| compound | symmetry | system | method | remark | result |
|---|---|---|---|---|---|
| Lu5Cu3O12 | I213 | interstitial Lu, in the growth that favours it most | ML-r2SCAN with HSE06 band edges | further charges may be stable | formation energy with Fermi level in mid gap 4.3 eV |
| P2S5 | Pnma | Sn on P's site | an ML model of the study of a defect (r2SCAN+rVV10, against HSE06's band edges) | further charges may be stable | defect's formation energy in mid-gap, under the growth that favours it 1.1 eV |
| tetragonal barium trisulfide (BaS₃) | P4̄2₁m, #113 | H interstitial, optimal growth conditions for forming the defect | ML-r2SCAN+rVV10 with HSE06 band edges | further charges may be stable | formation energy with Fermi level in mid gap 1.4 eV |
| RbSb2 | C2/m | Ir on Sb's site, in the growth that favours it most | ML-r2SCAN+rVV10 with HSE06 band edges | further charges may be stable | formation energy with Fermi level in mid gap 2.3 eV |
| monoclinic C₃H₆N₄O | P2₁/c, #14 | interstitial O, optimal growth conditions for forming the defect | ML-r2SCAN with HSE06 band edges | further charges may be stable | formation energy with Fermi level in mid gap 2.3 eV |
| trigonal Sc₄Al₂Si₆C₂O₁₇ | P3̄c1, #165 | interstitial Sc, optimal growth conditions for forming the defect | ML-r2SCAN with HSE06 band edges | further charges may be stable | formation energy with Fermi level in mid gap 3.7 eV |
| Be3CdPo4 | I-42m | N on Be's site, in the growth that favours it most | ML-r2SCAN with HSE06 band edges | further charges may be stable | formation energy with Fermi level in mid gap 3.3 eV |
| orthorhombic Ca₅Ga₆O₁₄ | Cmc2₁, #36 | Co replacing Ga, optimal growth conditions for forming the defect | ML-r2SCAN with HSE06 band edges | further charges may be stable | formation energy with Fermi level in mid gap 0.5 eV |
| Al2CS | P-4m2 | Mg on Al's site, in the growth that favours it most | ML-r2SCAN with HSE06 band edges | further charges may be stable | formation energy with Fermi level in mid gap 2.6 eV |
| monoclinic zinc molybdate (ZnMoO₄) | C2/m, #12 | interstitial Zn, optimal growth conditions for forming the defect | ML-r2SCAN with HSE06 band edges | further charges may be stable | formation energy with Fermi level in mid gap 0.9 eV |
| monoclinic BaSn₂S₃ | P2₁/m, #11 | H interstitial | an ML model of the study of a defect (r2SCAN+rVV10, against HSE06's band edges) | further charges may be stable | defect's formation energy in mid-gap, under the growth that favours it 1.4 eV |
| monoclinic BaAlBO₄ | Cm, #8 | Cl replacing O, optimal growth conditions for forming the defect | ML-r2SCAN with HSE06 band edges | further charges may be stable | formation energy with Fermi level in mid gap 2.1 eV |
| rhombohedral KInS₂ | R3̄m, #166 | K vacancy, optimal growth conditions for forming the defect | ML-r2SCAN+rVV10 with HSE06 band edges | further charges may be stable | formation energy with Fermi level in mid gap 0.3 eV |
| tetragonal TbSF | P4/nmm, #129 | Er replacing Tb, optimal growth conditions for forming the defect | ML-r2SCAN with HSE06 band edges | further charges may be stable | formation energy with Fermi level in mid gap 0.1 eV |
| orthorhombic BaHg₂Zn₂S₅ | P222₁, #17 | Ba vacancy, optimal growth conditions for forming the defect | ML-r2SCAN+rVV10 with HSE06 band edges | further charges may be stable | formation energy with Fermi level in mid gap 1.2 eV |
| monoclinic Ba₃BiRuIrO₉ | Cc, #9 | Ir antisite on the Ba site, optimal growth conditions for forming the defect | ML-r2SCAN with HSE06 band edges | further charges may be stable | formation energy with Fermi level in mid gap 3.0 eV |
| TiNb3O6 | R-3 | F on O's site, in the growth that favours it most | ML-r2SCAN with HSE06 band edges | further charges may be stable | formation energy with Fermi level in mid gap 0.4 eV |
| rhombohedral Ca₃Ga₂S₆ | R3̄m, #166 | Mg replacing Ga, optimal growth conditions for forming the defect | ML-r2SCAN with HSE06 band edges | further charges may be stable | formation energy with Fermi level in mid gap 0.3 eV |
| monoclinic Ag₂ZnIn₂S₅ | Cm, #8 | H interstitial | an ML model of the study of a defect (r2SCAN, against HSE06's band edges) | further charges may be stable | defect's formation energy in mid-gap, under the growth that favours it 1.0 eV |
| schafarzikite-type zinc antimonite | - | In replacing Sb, optimal growth conditions for forming the defect | ML-r2SCAN with HSE06 band edges | further charges may be stable | formation energy with Fermi level in mid gap 1.6 eV |
| MgSb2Se2S2 | Pnma | interstitial Sb, in the growth that favours it most | ML-r2SCAN+rVV10 with HSE06 band edges | further charges may be stable | formation energy with Fermi level in mid gap 1.5 eV |
| rhombohedral BaTa₂Sb₂O₉ | R32, #155 | Ni interstitial | an ML model of the study of a defect (r2SCAN+rVV10, against HSE06's band edges) | further charges may be stable | defect's formation energy in mid-gap, under the growth that favours it 1.1 eV |
| triclinic Hf₃TiO₈ | P1, #1 | interstitial Hf, optimal growth conditions for forming the defect | ML-r2SCAN with HSE06 band edges | further charges may be stable | formation energy with Fermi level in mid gap 0.9 eV |
| orthorhombic Ag₂Si₃O₇ | Cmc2₁, #36 | Ag antisite on the Si site, optimal growth conditions for forming the defect | ML-r2SCAN with HSE06 band edges | further charges may be stable | formation energy with Fermi level in mid gap 3.1 eV |
| tetragonal Ba₃Lu₂O₆ | I4/mmm, #139 | H interstitial | an ML model of the study of a defect (r2SCAN, against HSE06's band edges) | further charges may be stable | defect's formation energy in mid-gap, under the growth that favours it 0.5 eV |
| Li2Cu2PS4 | P-1 | O on P's site, in the growth that favours it most | ML-r2SCAN+rVV10 with HSE06 band edges | further charges may be stable | formation energy with Fermi level in mid gap 3.0 eV |
| orthorhombic AgPS | Pnma, #62 | Mn interstitial | an ML model of the study of a defect (r2SCAN, against HSE06's band edges) | further charges may be stable | defect's formation energy in mid-gap, under the growth that favours it 2.4 eV |
| tetragonal AgCuCdGeSe₄ | I4̄, #82 | Mg replacing Cu, optimal growth conditions for forming the defect | ML-r2SCAN+rVV10 with HSE06 band edges | further charges may be stable | formation energy with Fermi level in mid gap 0.3 eV |
| rhombohedral KErO₂ | R3̄m, #166 | interstitial O, optimal growth conditions for forming the defect | ML-r2SCAN with HSE06 band edges | further charges may be stable | formation energy with Fermi level in mid gap 2.3 eV |
| rhombohedral HgZrO₃ | R3̄c, #167 | Hg vacancy, optimal growth conditions for forming the defect | ML-r2SCAN with HSE06 band edges | further charges may be stable | formation energy with Fermi level in mid gap 1.5 eV |
| ullmannite-type BiIrSe | - | F replacing Se, optimal growth conditions for forming the defect | ML-r2SCAN with HSE06 band edges | further charges may be stable | formation energy with Fermi level in mid gap 2.0 eV |
| orthorhombic Mg₄TeSe₂S | Pmm2, #25 | Mg vacancy | an ML model of the study of a defect (r2SCAN+rVV10, against HSE06's band edges, with one trapped carrier's self-interaction removed) | further charges may be stable | defect's formation energy in mid-gap, under the growth that favours it 1.9 eV |